Calculated results with some random noise added

cubic carbon (Fd-3m), Al at a substitutional site next to a native C interstitial
functional: approximate DFT-HSE06
remark: Al_C–C_i(+2) has rearranged away from the named sites
pairing energy (> 0 is attractive) for (Al_C–C_i)^•• from Al_C^• + C_i^•: 4.03 eV

CuAu-I ordered InGaAs2 (P-4m2), Ga vacancy, an ordered alloy
functional: approximate DFT-HSE06
remark: v_Ga can rearrange into a lower defect
(-2/-3) charge transition level above the VBM: 0.49 eV

o-hafnium(IV) oxide (Pca2_1), N atom occupying an O lattice site next to an O vacancy defect
functional: approximate DFT-HSE06
remark: a level of N_O–v_O may be missing
pairing energy (> 0 is attractive) for (N_O–Vac_O)^• from N_O′ + Vac_O^••: 1.01 eV

monoclinic hafnium zirconate (Pc), Sr atom occupying a Hf lattice site next to a W atom occupying a Hf lattice site, modeled as an ordered alloy
functional: approximate DFT-HSE06
remark: the host may rearrange around Sr_Hf–W_Hf(+2)
pairing energy (> 0 is attractive) for (Sr_Hf–W_Hf)^•• from Sr_Hf^× + W_Hf^••: 0.88 eV

diamond cubic elemental silicon (Fd-3m), native Si interstitial
functional: approximate DFT-HSE06
acceptor ionization energy (0/-1): 1.13 eV

theta-aluminum(III) oxide, N atom occupying an O lattice site
functional: approximate DFT-HSE06
(0/-1) charge transition level below the CBM: 3.95 eV

monoclinic ZrO2 (P21/c), Sr on Zr's site next to Sr on Zr's site
functional: approximate DFT-HSE06
remark: the host may rearrange around Sr_Zr–Sr_Zr(0); the host may rearrange around Sr_Zr(0)
pairing energy (> 0 is attractive) for (Sr_Zr–Sr_Zr)^× from Sr_Zr^× + Sr_Zr^×: 1.45 eV

wurtzite gallium mononitride (P6_3mc), gallium–nitrogen divacancy
functional: approximate DFT-HSE06
acceptor ionization energy (0/-1): 2.01 eV

zircon-type ZrSiO4, W hopping between interstitial positions, 6+ charge state
functional: approximate DFT-HSE06
[0 0 1] migration barrier: 1.98 eV

rutile titanium(IV) oxide (P4_2/mnm), Ga atom occupying a Ti lattice site next to a H interstitial
functional: approximate DFT-HSE06
remark: sensitive to the host's soft mode
acceptor ionization energy (0/-1): 3.65 eV

germanium-I, In at a substitutional site next to S at a substitutional site
functional: approximate DFT-HSE06
(+1/0) charge transition level above the VBM: 0.76 eV

cubic cadmium(II) telluride, As atom occupying a Te lattice site next to a Te vacancy defect
functional: approximate DFT-HSE06
remark: the host may rearrange around As_Te–v_Te(-1)
pairing energy (> 0 is attractive) for (As_Te–Vac_Te)′ from As_Te′ + Vac_Te^×: 0.49 eV